These calculated values have been blurred a little, so none is exact

At the approximate HSE06 level, an oxygen vacancy defect (v_O) in monoclinic hafnium oxide shows a transition level ε(0/+) measured down from the CBM of 1.46 eV.